Surrogate-model predictions

## monoclinic HfO2 [P21/c], Mo on Hf's site next to Sn on Hf's site
estimated HSE06 hybrid DFT results
binding energy E_b (positive = bound) for Mo_Hf (q = -1) + Sn_Hf (q = -2) -> (Mo_Hf-Sn_Hf) (q = -3): -0.33 eV

## c-elemental silicon, defect pair of I on a lattice site and a Cu interstitial defect
ML-estimated HSE06 hybrid DFT results
binding energy E_b (positive = bound) for I_Si (q = 0) + Cu_i (q = 0) -> (I_Si-Cu_i) (q = 0): 0.91 eV